Estimates from a network trained on simulations for possibly hypothetical materials (not calculations)

compound, space group, system, theory, remark, acceptor ionization energy (-1/0) [eV]
As10Bi2Mg5Si3, "Pccm, no. 49", As vacancy (VAs), ML-r²SCAN with HSE06 band edges, further charges may be stable, 0.77
indium gallium oxide (InGa3O6), "P-1, no. 2", N-on-O substitution (NO), ML-HSE06, further charges may be stable, 1.88